Estimates, from a fitted model

Columns: ML-estimated band gap energy [eV]; ML-estimated shear modulus [gigapascals]; ML-estimated thermal conductivity [W/mK]; ML-estimated formation enthalpy per atom [eV/atom]; ML-estimated melting point T_m [kelvins]
CuLiS4: 1.54, 22.4, 2.77, -0.47, 800
Ba4ZrIr3O12: 0.41, 45.0, 1.61, -2.3, 1800
Cu1.5Ag0.5MgSnSe4: 1.19, 19.3, 1.29, -0.60, 1100
BiOBr0.89I0.11: 2.26, 21.7, 0.87, -1.2, 880
SrS4W (I41/a): 2.31, 14.4, 1.90, -1.1, 1300
TlFe(TeO3)2: 2.53, 22.0, 1.54, -1.2, 1000
Cd3AsSe3Cl3: 2.47, 13.1, 0.63, -0.76, 830
K3Sb2Br9: 2.48, 6.8, 0.407, -1.2, 790
NaRb2BP2O8: 7.21, 24.3, 1.34, -2.6, 1200
Rb2IrSe3: 1.11, 13.7, 1.22, -0.8, 1100
Mn1.56Co1.44TeO6: 2.29, 54, 3.14, -1.6, 1500
GaKS6Sn3Te2: 1.98, 12.8, 0.70, -0.64, 950
Mg4Zn2.4Cu0.6O7: 3.32, 80, 5.8, -2.4, 1900
InHg4As1.3Br4.7: 2.20, 9.3, 0.353, -0.55, 600
MgGeP2: 2.08, 32.9, 21.5, -0.41, 1300
DyAuO3 (No. 62): 2.40, 60, 3.90, -2.1, 1700
AsNO: 3.57, 27.7, 11.8, -0.47, 850
Sr2Ti2GeSe3O17: 3.30, 37.8, 1.82, -2.0, 1200
Yb0.6Tm0.4PS4: 2.34, 18.1, 1.73, -1.2, 1300
EuB4Tl3O12: 2.77, 39.6, 3.45, -2.2, 1300
Cu0.1Ag0.9In5S8 (No. 227): 1.62, 22.7, 2.47, -0.68, 1300
BaGa2O4: 4.99, 37.4, 3.67, -2.6, 1800
CsK2As: 0.90, 7.1, 0.63, -0.48, 870
Na2VS4O (No. 33): 1.83, 9.9, 1.27, -1.2, 700
LiTiCu3S2.4Se1.6: 2.02, 23.1, 2.11, -0.9, 1200
Ba0.4La0.001SnO3.599: 3.34, 32.7, 3.12, -1.5, 1400
TbCd3P3: 1.00, 35.1, 2.78, -0.61, 1300
Al0.3B1.7O3 (No. 12): 7.43, 70, 7.5, -2.8, 1100
PtAs2O6F2 (No. 147): 2.62, 23.3, 3.86, -1.3, 780
Cs2Cu0.04Ag0.96SbBr6: 2.11, 9.0, 0.385, -1.2, 790
In2SeS4: 2.02, 15.9, 1.11, -0.52, 940
Tl2InGaTe3.25S0.75: 1.07, 13.6, 0.390, -0.45, 990